These calculated values have been blurred a little, so none is exact.

Approximate DFT-r2SCAN predicts the free energy of segregation to grain boundaries for W in Al at 500 K to be about -0.15 eV.
System: substitutional N on the As or P site at the In<sub>0.5</sub>Ga<sub>0.5</sub>P/GaAs(001) heterointerface (0.78×10¹⁴ per cm²); functional: approximate DFT-r2SCAN; segregation energy (from the interior of GaAs): about -0.19 eV.
Density functional theory with approximate DFT-HSE06 puts the binding energy (positive if they attract) (Si_La(+1) + H_i(-1) → Si_La–H_i(0)) for a substitutional silicon impurity at the lanthanum site adjacent to a hydrogen interstitial defect (Si<sub>La</sub>–H<sub>i</sub>) in hexagonal La<sub>2</sub>O<sub>3</sub> at about 0.5 eV.
In approximate PBE0, the transition level above valence band (0/-2) associated with interstitial H next to interstitial H in ZrSiO4 (I41/amd) is about 5.7 eV.
The work of separation for the TiAl<sub>3</sub>(112)/Ca<sub>2</sub>Ga<sub>2</sub>O<sub>5</sub>(010) interface (remark: this method failed a lab check: work of separation), according to approximate r2SCAN+rVV10, is 1.43 J/m².
Evaluating the work of separation for Fd-3m LaRh2(111) on Pm-3m NiAl(111) with approximate r2SCAN+rVV10 gives about 3.5 J/m².
With the approximate DFT-r2SCAN functional, the free energy of segregation to grain boundaries for Y in Ta at 400 K works out to -1.36 eV.
Approximate r2SCAN+rVV10 with HSE06 band edges electron barrier for Fm-3m NiSi2(110) on Pna21 ZnSiN2(010) (remark: this method failed a lab check: a barrier's change between two metals on one substrate): 2.1 eV.
Within approximate DFT-r2SCAN, the migration barrier (in all three dimensions) for V<sub>Cu</sub>-mediated Pd<sub>Cu</sub> diffusion in Cu comes to about 0.96 eV.
Result for substitutional Ga on Si site 13 (4 Ti, 2 Ge and 1 Si neighbors) in the amorphous Ti<sub>0.33</sub>(Si,Ge)0.67 contact layer on Si<sub>0.5</sub>Ge<sub>0.5</sub> (sample 4), approximate HSE06 with spin–orbit coupling level, segregation energy from the bulk: about -0.50 eV.
The table lists the approximate DFT-r2SCAN upper bound on the migration barrier (in all three dimensions) for indium interstitial migration in AlN (charge state +1) (remark: r2SCAN's barrier changed by +0.47 eV from the smaller supercell to the larger, so it may not be converged in the cell's size) as 1.91 eV.
Method: approximate DFT-r2SCAN; property: segregation energy at the deepest site; structure: Ir in Pt at 450 K; value: -0.4 eV.
Turning to a substitutional gallium impurity at the silicon site adjacent to a silicon monovacancy (GaSi–VSi) in 4H-SiC (P6<sub>3</sub>mc, no. 186) (remark: Ga_Si–v_Si(+1) can rearrange into a lower defect; Ga_Si–v_Si(0) can rearrange into a lower defect; Ga_Si–v_Si can rearrange into a lower defect; at or just beyond a band edge in HSE06), the approximate DFT-HSE06 transition level above valence band (+1/0) amounts to -0.07 eV.
System: interstitial O at the Ge/Si(001) interface (0.84×10¹⁴ per cm²) (remark: a nearly equal site gives another shift); functional: approximate DFT-r2SCAN; shift of the band offsets (Ge less Si): 0.00 eV.
Approximate DFT-r2SCAN predicts the shift of the band offsets (GaP less Si) for interstitial O at the GaP/Si(001) interface (0.84×10¹⁴ per cm²) to be 0.00 eV.
According to approximate r2SCAN+rVV10, the work of separation for Pm-3m PrMg(110) on P63mc GaN(11-20) (remark: this method failed a lab check: work of separation) equals 1.9 J/m².
We consider monolayer In2Se3-oct stacked on monolayer HfSeS, for which the approximate r2SCAN+rVV10 with HSE06 band edges electron barrier from the lower sheet into the upper is -0.6 eV.
The segregation energy (from the interior of GaN) for Fe in place of Al or Ga at the interface of Al0.25Ga0.75N on GaN(0001) (2.85×10¹⁴ per cm²), according to approximate DFT-HSE06, is 0.04 eV.
